Estimated by a model fitted to DFT

We ran estimated r²SCAN+rVV10 on hexagonal LiPd(0001) on a cubic NiAl(110) substrate and found that its work of separation is 3.16 J/m².

We ran estimated r²SCAN+rVV10 on triclinic HfZrO4(101) [baddeleyite (-101)] on a tetragonal K2PtCl4(201) substrate and found that its work of separation is 0.52 J/m².

We ran estimated r²SCAN+rVV10 on hexagonal Ti(0001) on an orthorhombic AuSn4(001) substrate and found that its work of separation is 2.97 J/m².

When hexagonal NbN(10-11) on a chalcopyrite CaGeN2(110) substrate is calculated with estimated r²SCAN+rVV10 (remark: this method failed a lab check: work of separation), the work of separation is 3.23 J/m².

When the PdSi(111) (MnP structure)–Cu(001) interface is calculated with estimated r²SCAN+rVV10 (remark: this method has passed no lab check, and failed one on pairs that react), the work of separation is 2.82 J/m².

We ran estimated r²SCAN+rVV10 on R-3c LaAlO3(11-20) on F-43m TbNiSb(110) and found that its work of separation is 1.49 J/m².

We ran estimated r²SCAN+rVV10 on Fm-3m LaMg3(100) on Fm-3m LaBi(100) and found that its work of separation is 1.19 J/m².

We ran estimated r²SCAN+rVV10 on P42/mnm IrO2(100) on R-3m AgInO2(11-20) (remark: this method failed a lab check: work of separation) and found that its work of separation is 1.79 J/m².

We ran estimated r²SCAN+rVV10 on tetragonal WB(001) on a WC-type MoP(10-11) substrate and found that its work of separation is 3.94 J/m².

We ran estimated r²SCAN+rVV10 on the Si-terminated Mo5Si3(110) (W5Si3 structure)–Ru(0001) interface (remark: this method has passed no lab check, and failed one on pairs that react) and found that its work of separation is 4.43 J/m².

We ran estimated r²SCAN+rVV10 on Pnnm CrB4(001) on C2/m Nb6C5(11-1) and found that its work of separation is 3.88 J/m².

When Fm-3m NiSi2(110) on Pm-3m VTc(110) is calculated with estimated r²SCAN+rVV10, the work of separation is 4.27 J/m².